Calculated results with some random noise added

Q: What does approximate hybrid DFT (HSE06) give for Ti on Zr's site next to Y on Zr's site in monoclinic ZrO2 in P21/c?
A: The binding energy (positive if they attract) (Ti_Zr(0) + Y_Zr(0) → Ti_Zr–Y_Zr(0)) is 0.46 eV.

Task: estimate the approximate hybrid DFT (HSE06) result for B on Ga's site next to Ge on Ga's site in wurtzite GaN in P63mc.
Answer: binding energy (positive if they attract) (between neutral defects) -0.03 eV

Task: estimate the approximate hybrid DFT (HSE06) result for a pair made of Hf replacing Al and C replacing Al in sapphire (Al2O3).
Answer: binding energy (positive if they attract) (C_Al(+1) + Hf_Al(+1) → C_Al–Hf_Al(+2)) 0.61 eV

Q: What does approximate hybrid DFT (HSE06) give for a pair made of Sn replacing Hf and S replacing O in m-HfO2 (remark: a level of S_O–Sn_Hf may be missing)?
A: The binding energy (positive if they attract) (Fermi level at the conduction band's bottom) is 0.46 eV.

Task: estimate the approximate hybrid DFT (HSE06) result for Ga on Al's site next to a vacancy of N in wurtzite AlN in P63mc.
Answer: transition level below conduction band (0/-1) 0.82 eV

Q: What does approximate hybrid DFT (HSE06) give for O on C's site next to Ti on Si's site in 4H-SiC in P63mc?
A: The transition level above valence band (+2/+1) is 1.39 eV.